Surrogate-model predictions

Fm-3m LaH2(111) on P6/mmm CoSn(10-10); estimated r²SCAN+rVV10; work of separation: 2.05 J/m²
P4/mmm MnPt(001) on I-42d CuAlSe2(110); estimated r²SCAN+rVV10 (remark: this method failed a lab check: work of separation); work of separation: 1.66 J/m²
Zr(0001) deposited on YB6(111); estimated r²SCAN+rVV10 (remark: this method has passed no lab check, and failed one on pairs that react); work of separation: 3.3 J/m²
Pm-3n Nb3Pt(110) on P63/m Ti3Se4(10-10); estimated r²SCAN+rVV10; work of separation: 2.53 J/m²
cubic ZnS(110)/cubic SnTe(110); estimated r²SCAN+rVV10; work of separation: 0.33 J/m²
B2 HoHg(110)/hexagonal Nb3Te4(10-10); estimated r²SCAN+rVV10; work of separation: 1.79 J/m²
cubic CoGa(110)/cubic ZnGa2O4(100); estimated r²SCAN+rVV10 (remark: this method failed a lab check: work of separation); work of separation: 1.45 J/m²
Pm-3m CuAu3(111) on Im-3m Fe(100); estimated r²SCAN+rVV10; work of separation: 2.99 J/m²
cubic MgPd(111)/NaCl-type NaI(100); estimated r²SCAN+rVV10 (remark: this method failed a lab check: work of separation); work of separation: 0.65 J/m²
Fm-3m Pd(111) on Fd-3m Si(111); estimated r²SCAN+rVV10 (remark: this method failed a lab check: work of separation); work of separation: 4.03 J/m²
rhombohedral Y2C(10-14)/cubic BaF2(110); estimated r²SCAN+rVV10 (remark: this method failed a lab check: work of separation); work of separation: 0.68 J/m²
D03 LaMg3(110)/face-centered cubic Th(100); estimated r²SCAN+rVV10; work of separation: 1.78 J/m²
cubic ZrB12(100)/tetragonal Nb3Si(100); estimated r²SCAN+rVV10; work of separation: 4.24 J/m²
hexagonal PbI2(0001) [4H polytype]/rhombohedral Ba3Nb2O8(0001); estimated r²SCAN+rVV10; work of separation: 0.22 J/m²
tetragonal Nb5Si3(101)/hexagonal SrAg5(11-21); estimated r²SCAN+rVV10; work of separation: 2.69 J/m²
Sb(0001) on PtCoO2(11−20) (delafossite structure); estimated r²SCAN+rVV10 (remark: this method has passed no lab check, and failed one on pairs that react); work of separation: 1.42 J/m²
D03 LaMg3(110)/orthorhombic VB(010); estimated r²SCAN+rVV10; work of separation: 2.89 J/m²
tetragonal FePt(001)/hexagonal BaAg5(0001); estimated r²SCAN+rVV10; work of separation: 2.63 J/m²
cubic Ti2C(111)/bcc Cs(110); estimated r²SCAN+rVV10; work of separation: 0.88 J/m²
orthorhombic PtGe2(101)/cubic ScPd3(100); estimated r²SCAN+rVV10; work of separation: 3.05 J/m²
trigonal Sc2C(01-11)/cubic LuMg(100); estimated r²SCAN+rVV10; work of separation: 1.9 J/m²
face-centered cubic Al(100)/trigonal Ag2BaS2(0001); estimated r²SCAN+rVV10 (remark: this method failed a lab check: work of separation); work of separation: 1.18 J/m²
trigonal Pr2O2Se(01-11)/tetragonal PbTiO3(100); estimated r²SCAN+rVV10; work of separation: 1.52 J/m²
Pm-3n V3Sn(111) on P42/nmc ZrO2(101); estimated r²SCAN+rVV10 (remark: this method failed a lab check: work of separation); work of separation: 2.24 J/m²
cubic LuS(100)/MAX-phase V2GaC(0001); estimated r²SCAN+rVV10; work of separation: 2.52 J/m²
rhombohedral MoB2(10-11)/tetragonal NaMgAs(101); estimated r²SCAN+rVV10 (remark: this method failed a lab check: work of separation); work of separation: 1.5 J/m²
hexagonal NbB2(10-11)/orthorhombic HfSi(110); estimated r²SCAN+rVV10; work of separation: 2.75 J/m²
cubic SrHg(110)/rhombohedral Cs2O(10-14); estimated r²SCAN+rVV10 (remark: this method failed a lab check: work of separation); work of separation: 0.76 J/m²
MAX-phase Ti2GaN(0001)/cubic Ca(100); estimated r²SCAN+rVV10; work of separation: 2.16 J/m²
Imma BaAg2(011) on F-43m LiZnP(110); estimated r²SCAN+rVV10 (remark: this method failed a lab check: work of separation); work of separation: 0.97 J/m²
hexagonal YSi2(11-20)/monoclinic Gd3BiO3(20-1); estimated r²SCAN+rVV10 (remark: this method failed a lab check: work of separation); work of separation: 1.34 J/m²
Fm-3m CsF(100) on I-42m Cu2CdGeTe4(001); estimated r²SCAN+rVV10; work of separation: 0.36 J/m²